Predictions of a model fitted to DFT for known or invented materials (not first-principles results):

amorphous H37Si37O22N4 at 2.214 g/cm³ by ML-r2SCAN+rVV10 (remark: a learned potential made the glass) → elastic modulus (E) 74 GPa